Pt3P4 (space group P-1); ML-r2SCAN meta-GGA; phonon-limited resistivity at 300 K 25.6 μΩ cm
Ir2GeSi (space group P4/mmm); ML-r2SCAN meta-GGA; bulk modulus 234 GPa
amorphous Nb46Se43B11 oxide; ML-r2SCAN+rVV10 (remark: a learned potential made the glass); density 4.12 g/cm³
NiAs in contact with InGaP2(001); ML-r2SCAN meta-GGA; interface energy 0.77 J/m²
La3ZnAl2 (space group P-3m1); ML-r2SCAN meta-GGA; predicted band gap 0.00 eV
CsYP2S6 (space group P312); ML-r2SCAN meta-GGA; electronic permittivity by r2SCAN 3.98
Ba6PAl(BO3)6 (space group P-3m1); ML-r2SCAN+rVV10; bulk modulus 91 GPa
melt-quenched amorphous Hf/Si-doped P2O5 (14 cation % Hf and 7 cation % Si); ML-r2SCAN+rVV10 (remark: a learned potential made the glass); Young's modulus 60 GPa
InAs0.9375Sb0.0625/In0.75Al0.25P interface, (110) orientation, at the in-plane lattice constant of In0.555Ga0.445As; ML-HSE06 + SOC (remark: this method failed a lab check); electron barrier from the first layer into the second 0.61 eV
Al(111) on Zr-terminated SrZrO3(010); ML-r2SCAN+rVV10 (remark: this method failed a lab check); work of separation 1.14 J/m²
InP/Al0.5Ga0.5As0.0625P0.9375 interface, (001) orientation, at the in-plane lattice constant of AlAs0.375P0.625; ML-HSE06 + SOC (remark: this method failed a lab check); hole barrier from the first layer into the second 0.46 eV
amorphous Te82La18 oxide; ML-r2SCAN meta-GGA (remark: a learned potential made the glass); predicted gap with tail states 2.53 eV